Machine-learning estimates, not calculations

* film of NiSb(101̄0) [P6₃/mmc] on Pd₄Se(100) [P4̄2₁c]: ML-r²SCAN+rVV10 interfacial work of separation 2.93 J m⁻²
* film of PtCoO₂(011̄2) [R3̄m] on CuCrO₂(011̄2) [R3̄m]: ML-r²SCAN+rVV10 (remark: this method failed a lab check: work of separation) interfacial work of separation 2.81 J m⁻²
* film of Nb₂Se(100) [C2/m] on GaF₃(101̄4) [R3̄c]: ML-r²SCAN+rVV10 (remark: this method failed a lab check: work of separation) interfacial work of separation 1.26 J m⁻²
* film of TlInTe₂(110) [I4/mcm] on Gd₂Ti₂O₇(110) [Fd3̄m]: ML-r²SCAN+rVV10 interfacial work of separation 0.36 J m⁻²
* P63/mmc PdTe(10-10) on P63/mmc Ta2GaC(0001): ML-r²SCAN+rVV10 interfacial work of separation 3.26 J m⁻²
* Pd(111)/MgTiO₃(101̄4) (ilmenite structure) interface: ML-r²SCAN+rVV10 (remark: this method failed a lab check: a work of adhesion's change between two substrates) interfacial work of separation 1.16 J m⁻²
* Fm-3m Xe(111) on P63/mmc Al5C3N(0001): ML-r²SCAN+rVV10 interfacial work of separation 0.22 J m⁻²
* Pm-3m FeNi3(111) on P-3m1 CaMg2Bi2(0001): ML-r²SCAN+rVV10 (remark: this method failed a lab check: work of separation) interfacial work of separation 1.77 J m⁻²
* Pt(001)/HfSiO₄(101) (zircon structure) interface: ML-r²SCAN+rVV10 (remark: this method failed a lab check: a work of adhesion's change between two substrates) interfacial work of separation 1.49 J m⁻²
* film of NbN(101̄0) [P6̄m2] on GeSe(100) [Pnma]: ML-r²SCAN+rVV10 (remark: this method failed a lab check: work of separation) interfacial work of separation 0.63 J m⁻²
* I-42d CaGeN2(100) on P4/nmm AcOBr(001): ML-r²SCAN+rVV10 interfacial work of separation 0.62 J m⁻²
* film of FeNi(001) [P4/mmm] on ZrPtGe(101) [Pnma]: ML-r²SCAN+rVV10 interfacial work of separation 3.64 J m⁻²
* P4/mbm Hf3Si2(110) on P63/mmc Mg(10-11): ML-r²SCAN+rVV10 interfacial work of separation 2.61 J m⁻²
* Fm-3m ZrN(100) on R-3c Ni3C(10-14): ML-r²SCAN+rVV10 interfacial work of separation 3.39 J m⁻²
* I4/mcm Ta2Si(112) on Fd-3m YNi2(111): ML-r²SCAN+rVV10 interfacial work of separation 4.38 J m⁻²
* Pnma SrZnO2(100) on Pnma Ca3SiO(110): ML-r²SCAN+rVV10 interfacial work of separation 1.69 J m⁻²
* film of Er(0001) [P6₃/mmc] on Ta₂C(0001) [P3̄m1]: ML-r²SCAN+rVV10 interfacial work of separation 3.6 J m⁻²
* film of K(100) [Im3̄m] on BaHCl(001) [P4/nmm]: ML-r²SCAN+rVV10 (remark: this method failed a lab check: work of separation) interfacial work of separation 0.17 J m⁻²
* film of ZrTe(101̄0) [P6̄m2] on GaN(112̄0) [P6₃mc]: ML-r²SCAN+rVV10 (remark: this method failed a lab check: work of separation) interfacial work of separation 0.79 J m⁻²
* film of Na(100) [Im3̄m] on KHoS₂(101̄4) [R3̄m]: ML-r²SCAN+rVV10 (remark: this method failed a lab check: work of separation) interfacial work of separation 0.67 J m⁻²
* film of Rb₂O(111) [Fm3̄m] on InSb(111)A [F4̄3m]: ML-r²SCAN+rVV10 interfacial work of separation 0.87 J m⁻²
* Pm-3m NdCd(111) on P63/mmc Nb4AlC3(0001): ML-r²SCAN+rVV10 interfacial work of separation 3.06 J m⁻²
* film of Ta(100) [Im3̄m] on HfO₂(001) [P4₂/nmc]: ML-r²SCAN+rVV10 (remark: this method failed a lab check: work of separation) interfacial work of separation 2.38 J m⁻²
* film of SrGa₄(112) [I4/mmm] on RuTe₂(100) [Pa3̄]: ML-r²SCAN+rVV10 (remark: this method failed a lab check: work of separation) interfacial work of separation 1.44 J m⁻²